Estimates for ideal, clean interfaces

crystal & functional & remark & work of separation [J/m²] \\
\hline
film of LaP(100) on AlN(10$\bar{1}$0) & ML-predicted r2SCAN+rVV10 & - & 1.1 \\
P4/mmm Sr2Nb5O9(001) on R-3m RbErS2(0001) & ML-predicted r2SCAN+rVV10 & this method failed a lab check: work of separation & 0.4 \\
film of Y$_{4}$C$_{5}$(010) on α-W(100) & ML-predicted r2SCAN+rVV10 & - & 4.3 \\
film of TiSi$_{2}$(021) [Cmcm] on InSe(0001) [P6$_{3}$/mmc] & ML-predicted r2SCAN+rVV10 & this method failed a lab check: work of separation & 0.3 \\
Zn(0001) on ZrO2(110) (polar orthorhombic hafnia structure) & ML-predicted r2SCAN+rVV10 & this method failed a lab check: a work of adhesion's change between two substrates & 1 \\
film of V(100) on ScPd$_{3}$(111) & ML-predicted r2SCAN+rVV10 & - & 3.6 \\
film of BaAg$_{2}$(011) on ZnGa$_{2}$O$_{4}$(111) & ML-predicted r2SCAN+rVV10 & this method failed a lab check: work of separation & 2.5 \\
Fd-3m LiZn(110) on I-42d ZnSnSb2(110) & ML-predicted r2SCAN+rVV10 & this method failed a lab check: work of separation & 1.5 \\
film of CdZnTe$_{2}$(112) [zincblende (110)] on PbTe(110) & ML-predicted r2SCAN+rVV10 & - & 0.7 \\
film of t-ZrO$_{2}$(100) on ScNbO$_{4}$(110) & ML-predicted r2SCAN+rVV10 & - & 3.2 \\
P4/mmm CuAu(101) on P42/mnm MoO2(100) & ML-predicted r2SCAN+rVV10 & - & 0.9 \\
Sn-terminated CaSnO$_{3}$(010) covered by Ta(110) & ML-predicted r2SCAN+rVV10 & this method failed a lab check: a work of adhesion's change between two substrates & 4 \\